| formula | symmetry | functional | hole mass [m_e] |
|---|---|---|---|
| SrZnO2 | R-3m | ML-DFT (r2SCAN) | 2.14 |